Estimates, from a fitted model

Keep in mind that the ML-estimated highest phonon frequency of TaGeBi is 257 cm⁻¹.

Keep in mind that the ML-estimated highest phonon frequency of SnGeSe₃ (#14) is 331 cm⁻¹.

Keep in mind that the ML-estimated highest phonon frequency of LiAgSn2 is 251 cm⁻¹.